Machine-learning estimates, not calculations

* P63mc ZnO(0001)A on P42/mnm GeO2(110): ML-estimated r2SCAN+rVV10 work of separation 2.17 J/m²